These calculated values have been blurred a little, so none is exact

{"compound": "molybdenite (MoS2)", "space_group": "P63/mmc", "system": "nitrogen in place of one sulfur atom next to a titanium atom occupying a molybdenum site", "method": "approximate HSE06", "Fermi-level-dependent binding energy at mid-gap [eV]": -0.29}
{"compound": "HfZrO4", "space_group": "Pc", "system": "W_Hf-O_i complex, an ordered alloy", "method": "approximate HSE06", "remark": "W_Hf–O_i(-6) may not be converged; some electrons of W_Hf–O_i(-6) may be the host's own; some electrons of W_Hf(-4) may be the host's own", "charge-conserving binding energy for W_Hf(-4) + O_i(-2) → W_Hf–O_i(-6) [eV]": 0.25}
{"compound": "4H-SiC", "system": "vacancy on the carbon site next to a V_C vacancy", "method": "approximate HSE06", "binding energy of the pair in charge state +3 [eV]": 0.14}
{"compound": "silicon", "system": "complex of an interstitial Cu atom and one Ge atom in place of a host Si atom at nearest-neighbour separation", "method": "approximate HSE06", "binding energy at E_F = the conduction band's bottom [eV]": 0.35}
{"compound": "hexagonal La2O3", "system": "Y_La-Zr_La complex", "method": "approximate HSE06", "binding energy when E_F lies at the host's own trapped hole's level [eV]": -0.01}
{"compound": "β-Ga2O3", "system": "Be on Ga's site next to a vacancy of O", "method": "approximate HSE06", "pair binding energy (Be_Ga(-1) + v_O(0) → Be_Ga–v_O(-1)) [eV]": 0.17}
{"compound": "InGaZnO4", "space_group": "P2/m", "system": "empty In lattice site in the first coordination shell of the Al_Ga substitutional defect, an ordered alloy", "method": "approximate HSE06", "remark": "Al_Ga–v_In can rearrange into a lower defect", "stabilization energy of the pair in Al_Ga(0) + v_In(-3) → Al_Ga–v_In(-3) [eV]": 0.23}
{"compound": "hafnon, HfSiO4", "system": "B on the Si site paired with B replacing a Si atom", "method": "approximate HSE06", "remark": "the host may rearrange around B_Si–B_Si(0)", "neutral binding energy [eV]": 0.55}
{"compound": "m-HfO2", "system": "O at an interstitial site next to Sn at a site normally held by Hf", "method": "approximate HSE06", "remark": "the host may rearrange around Sn_Hf–O_i(-4)", "pair binding energy (Sn_Hf(-2) + O_i(-2) → Sn_Hf–O_i(-4)) [eV]": -0.02}
{"compound": "cuprite Cu2O", "system": "nearest-neighbour configuration of the Mg_Cu substitutional defect and the N-on-O substitution", "method": "approximate HSE06", "remark": "Mg_Cu–N_O(0) has rearranged away from the named sites", "fixed-charge binding energy (q = 0) [eV]": 1.23}
{"compound": "tetragonal GeO2", "system": "single Si atom replacing Ge immediately neighbouring N at a site normally held by O", "method": "approximate HSE06", "remark": "N_O–Si_Ge(+4) has rearranged away from the named sites; the host may rearrange around N_O(+4)", "binding energy (positive if they attract) (N_O(+4) + Si_Ge(0) → N_O–Si_Ge(+4)) [eV]": 1.69}
{"compound": "bixbyite In2O3", "system": "Zr on In's site next to Zr on In's site", "method": "approximate HSE06", "complex binding energy with E_F at the host's own trapped hole's level [eV]": -0.11}
{"compound": "quartz (SiO2)", "space_group": "P3221", "system": "complex of a tin atom occupying a silicon site and interstitial sodium", "method": "approximate HSE06", "binding energy (positive if they attract) (between neutral defects) [eV]": 2.51}
{"compound": "monoclinic ZrO2", "system": "vacant Zr site and one Ta atom in place of a host Zr atom side by side", "method": "approximate HSE06", "remark": "v_Zr can rearrange into a lower defect", "complex binding energy, Ta_Zr(+1) + v_Zr(-4) → Ta_Zr–v_Zr(-3) [eV]": 1.01}
{"compound": "zircon, ZrSiO4", "system": "complex of P at a Si site and a Si vacancy", "method": "approximate HSE06", "remark": "P_Si–v_Si can rearrange into a lower defect; v_Si can rearrange into a lower defect", "pair binding energy (P_Si(+1) + v_Si(-4) → P_Si–v_Si(-3)) [eV]": 0.84}
{"compound": "wurtzite ZnO", "space_group": "P63mc", "system": "one Li atom in place of a host Zn atom and Ag occupying one Zn site side by side", "method": "approximate HSE06", "remark": "Li_Zn probably holds its hole too weakly here", "fixed-charge binding energy for Ag_Zn(0) + Li_Zn(-1) → Ag_Zn–Li_Zn(-1) [eV]": 0.58}
{"compound": "wurtzite GaN", "system": "Sc_Ga-V_N pair", "method": "approximate HSE06", "binding energy (attraction positive) for Sc_Ga(0) + v_N(+1) → Sc_Ga–v_N(+1) [eV]": 0.07}
{"compound": "wurtzite AlN", "system": "complex of hafnium replacing an aluminum atom and a S_N substitution", "method": "approximate HSE06", "fixed-charge binding energy for Hf_Al(0) + S_N(+1) → Hf_Al–S_N(+1) [eV]": 0.29}
{"compound": "zinc-blende GaAs", "system": "Zn substituting for Ga immediately neighbouring the Cu_Ga substitutional defect", "method": "approximate HSE06", "binding energy for Cu_Ga(-1) + Zn_Ga(-1) → Cu_Ga–Zn_Ga(-2) [eV]": -0.41}
{"compound": "germanium", "system": "As_Ge-Ga_Ge complex", "method": "approximate HSE06", "binding energy (attraction positive) for As_Ge(+1) + Ga_Ge(-1) → As_Ge–Ga_Ge(0) [eV]": 0.9}
{"compound": "θ-Al2O3", "space_group": "C2/m", "system": "V_O vacancy beside a F atom occupying an O site", "method": "approximate HSE06", "binding energy at E_F = the valence band's top [eV]": -0.75}
{"compound": "bulk 2H-WSe2", "system": "single H interstitial in the first coordination shell of substitutional Cl on the Se site", "method": "approximate HSE06", "charge-conserving binding energy for Cl_Se(+1) + H_i(+1) → Cl_Se–H_i(+2) [eV]": -0.42}
{"compound": "rock-salt MgO", "system": "F on O's site next to Sc on Mg's site", "method": "approximate HSE06", "binding energy evaluated at the valence band's top [eV]": -0.54}
{"compound": "CaF2", "space_group": "Fm-3m", "system": "nearest-neighbor pair of a vacancy on the F site and a vacancy on the Ca site", "method": "approximate HSE06", "remark": "the host may rearrange around v_Ca–v_F(+2); a lower state of v_Ca–v_F(+2) may be missing; the host may rearrange around v_Ca(+1); a lower state of v_Ca(+1) may be missing", "energy released by the reaction v_Ca(+1) + v_F(+1) → v_Ca–v_F(+2) [eV]": 0.08}